Estimated by a model fitted to DFT

Mg(0001)/RuB<sub>2</sub>(110) interface | estimated r2SCAN+rVV10 (remark: this method has passed no lab check, and failed one on pairs that react) | W<sub>sep</sub> 2.57 J m-2
KZnF<sub>3</sub>(110) grown on BaZrN<sub>2</sub>(001) | estimated r2SCAN+rVV10 | W<sub>sep</sub> 0.69 J m-2
P6/mmm BaAg5(10-10) on P63/mmc Co(10-11) | estimated r2SCAN+rVV10 | W<sub>sep</sub> 2.25 J m-2
P63/mmc Mg(0001) on Pm-3m Cu3Au(100) | estimated r2SCAN+rVV10 | W<sub>sep</sub> 2.56 J m-2
Pb(100) grown on NiB(010) | estimated r2SCAN+rVV10 | W<sub>sep</sub> 1.72 J m-2
Fm-3m TiN(100) on R-3m KBiS2(10-14) | estimated r2SCAN+rVV10 (remark: this method failed a lab check: work of separation) | W<sub>sep</sub> 0.94 J m-2
F-43m AlSb(111)B on R-3c Ga2O3(0001) | estimated r2SCAN+rVV10 | W<sub>sep</sub> 1.37 J m-2
TaRu(111) grown on cubic PbTiO<sub>3</sub>(110) | estimated r2SCAN+rVV10 (remark: this method failed a lab check: work of separation) | W<sub>sep</sub> 3.03 J m-2
P42/mnm CrO2(110) on I-42d CuGaS2(101) | estimated r2SCAN+rVV10 (remark: this method failed a lab check: work of separation) | W<sub>sep</sub> 0.87 J m-2
Ti(10-10) grown on Sn(110) | estimated r2SCAN+rVV10 | W<sub>sep</sub> 3.18 J m-2
R-3m LiPb(10-11) on P-1 HfZrO4(001) [baddeleyite (001)] | estimated r2SCAN+rVV10 (remark: this method failed a lab check: work of separation) | W<sub>sep</sub> 1.51 J m-2
MgCu<sub>2</sub>(110) grown on FeNi<sub>3</sub>(110) | estimated r2SCAN+rVV10 | W<sub>sep</sub> 3.94 J m-2
MgTiO<sub>3</sub>(10-14) grown on RbO(001) | estimated r2SCAN+rVV10 | W<sub>sep</sub> 0.36 J m-2
V(110) grown on AgAlTe<sub>2</sub>(110) | estimated r2SCAN+rVV10 (remark: this method failed a lab check: work of separation) | W<sub>sep</sub> 2.15 J m-2
SrRuO<sub>3</sub>(010) grown on IrGe(001) | estimated r2SCAN+rVV10 | W<sub>sep</sub> 1.92 J m-2
MgPd(110) grown on Dy(0001) | estimated r2SCAN+rVV10 | W<sub>sep</sub> 2.46 J m-2